compound & theory & remark & work of separation [J/m²] \\
\hline
Cmc21 Sr2Nb2O7(010) on P6/mmm ThNi2(10-11) & ML-r2SCAN+rVV10 & this method failed a lab check & 1.65 \\
film of Hf$_5$Te$_4$(110) on TiSi(110) & ML-r2SCAN+rVV10 & this method failed a lab check & 1.45 \\
film of Cu(100) on CaSc$_2$O$_4$(100) & ML-r2SCAN+rVV10 & this method failed a lab check & 0.94 \\
P42/mcm AgTaF6(001) on I4/mmm Ba2HfS4(001) & ML-r2SCAN+rVV10 & this method failed a lab check & 0.93 \\
film of TbHg(100) on CoSi$_2$(111) & ML-r2SCAN+rVV10 & this method failed a lab check & 3.49 \\
film of Pt$_2$Ge$_3$(100) on Po(100) & ML-r2SCAN+rVV10 & this method failed a lab check & 1.44 \\
film of LuIr$_2$(111) on HfPdSn(100) & ML-r2SCAN+rVV10 & this method failed a lab check & 3.47 \\
film of CsAu(110) on MgB$_4$(100) & ML-r2SCAN+rVV10 & this method failed a lab check & 0.85 \\
film of ThP(100) on BaTe$_2$(100) & ML-r2SCAN+rVV10 & this method failed a lab check & 1.10 \\
Pnma YF3(101) on P6/mmm NbB2(0001), fit 2 & ML-r2SCAN+rVV10 & this method failed a lab check & 1.26 \\
Pm-3m NiAl(110) on P-4m2 AlInP2(001) [zincblende (100)] & ML-r2SCAN+rVV10 & this method failed a lab check & 1.42 \\
film of TiAl$_3$(001) on SnO$_2$(100), lattice match 2 & ML-r2SCAN+rVV10 & this method failed a lab check & 3.67 \\
Fd-3m ZrMo2(110) on Fm-3m Au(100), fit 2 & ML-r2SCAN+rVV10 & this method failed a lab check & 3.99 \\
film of Pt(110) on AuZn(110), lattice match 2 & ML-r2SCAN+rVV10 & this method failed a lab check & 3.69 \\
film of CaF$_2$(111) on PbI$_2$(0001) [4H polytype] & ML-r2SCAN+rVV10 & this method failed a lab check & 0.20 \\
P63/mmc C(0001) on Pnma SrCaSi(100) & ML-r2SCAN+rVV10 & this method failed a lab check & 0.55 \\
film of BaTiF$_6$(11$\bar{2}$0) on Cu$_3$VS$_4$(110) & ML-r2SCAN+rVV10 & this method failed a lab check & 0.38 \\
I4/mcm Cr5B3(112) on F-43m ZnSe(110) & ML-r2SCAN+rVV10 & this method failed a lab check & 2.22 \\
film of hexagonal CdS(11$\bar{2}$0) on HfW$_2$(100) & ML-r2SCAN+rVV10 & this method failed a lab check & 2.99 \\
film of Cs$_2$Se$_3$(010) on GaAs(100), lattice match 2 & ML-r2SCAN+rVV10 & this method failed a lab check & 0.49 \\
film of BaMg$_2$As$_2$(0001) on InP(110), lattice match 2 & ML-r2SCAN+rVV10 & this method failed a lab check & 0.82 \\
film of YF$_3$(101) on ZnSiN$_2$(010) & ML-r2SCAN+rVV10 & this method failed a lab check & 1.20 \\
film of Cu$_2$ZnSnS$_4$(100) on Mg$_2$GeO$_4$(110) & ML-r2SCAN+rVV10 & this method failed a lab check & 1.69 \\
film of Dy(10$\bar{1}$0) on cubic GeTe(100) & ML-r2SCAN+rVV10 & this method failed a lab check & 2.45 \\